Estimated by a model fitted to DFT

We ran estimated r²SCAN+rVV10 on orthorhombic NbB(010) grown on monoclinic Al2O3(100) (remark: this method failed a lab check: work of separation) and found that its work per unit area to separate the interface into two free surfaces is 1.09 J/m^2.
We ran estimated r²SCAN+rVV10 on hexagonal CoSn(20-21) grown on orthorhombic Sr2Si(010) (remark: this method failed a lab check: work of separation) and found that its work per unit area to separate the interface into two free surfaces is 1.93 J/m^2.
We ran estimated r²SCAN+rVV10 on P213 CoSi(100) on Pnnm In4Te3(010) (remark: this method failed a lab check: work of separation) and found that its work per unit area to separate the interface into two free surfaces is 0.86 J/m^2.
When Al(111) on LiGaO2(100) (β-NaFeO2 structure) is calculated with estimated r²SCAN+rVV10 (remark: this method failed a lab check: a work of adhesion's change between two substrates), the reversible work per unit area to separate the interface into two free surfaces is 1.92 J/m^2.
When cubic MgAu(111) grown on orthorhombic Ag3PSe4(010) is calculated with estimated r²SCAN+rVV10 (remark: this method failed a lab check: work of separation), the work per unit area to separate the interface into two free surfaces is 1.25 J/m^2.
We ran estimated r²SCAN+rVV10 on P4/mmm MnPt(110) on I-42d ZnSiAs2(110) (remark: this method failed a lab check: work of separation) and found that its work per unit area to separate the interface into two free surfaces is 2.03 J/m^2.
When cubic Cu3TaTe4(100) grown on tetragonal SnF4(001) is calculated with estimated r²SCAN+rVV10, the work per unit area to separate the interface into two free surfaces is 0.44 J/m^2.
We ran estimated r²SCAN+rVV10 on cubic GaSb(111)A grown on cubic AlSb(111)B and found that its work per unit area to separate the interface into two free surfaces is 2.08 J/m^2.
We ran estimated r²SCAN+rVV10 on tetragonal Cu2CdGeTe4(001) grown on tetragonal LaOBr(001) and found that its work per unit area to separate the interface into two free surfaces is 0.34 J/m^2.
When Imma BaAg2(011) on Pnma CaH2(011) is calculated with estimated r²SCAN+rVV10 (remark: this method failed a lab check: work of separation), the work per unit area to separate the interface into two free surfaces is 0.95 J/m^2.
When I41/amd YSi2(001) on Fm-3m PtIn2(111) is calculated with estimated r²SCAN+rVV10, the work per unit area to separate the interface into two free surfaces is 1.46 J/m^2.
When the interface between Al(111) and Ta-ended TaN(10−12) (tungsten carbide structure) is calculated with estimated r²SCAN+rVV10 (remark: this method has passed no lab check, and failed one on pairs that react), the reversible work per unit area to separate the interface into two free surfaces is 3.34 J/m^2.
When hexagonal Ti5Si3(10-11) grown on hexagonal Sr3GaN3(10-11) is calculated with estimated r²SCAN+rVV10 (remark: this method failed a lab check: work of separation), the work per unit area to separate the interface into two free surfaces is 2.51 J/m^2.
When W(110) (Im-3m) grown on cubic TiRe(110) is calculated with estimated r²SCAN+rVV10, the work per unit area to separate the interface into two free surfaces is 7.25 J/m^2.
We ran estimated r²SCAN+rVV10 on tetragonal Sn(100) grown on triclinic Fe3Al2Si3(001) (remark: this method failed a lab check: work of separation) and found that its work per unit area to separate the interface into two free surfaces is 2.25 J/m^2.
We ran estimated r²SCAN+rVV10 on trigonal TiTe2(0001) grown on tetragonal TiAl3(001) and found that its work per unit area to separate the interface into two free surfaces is 1.38 J/m^2.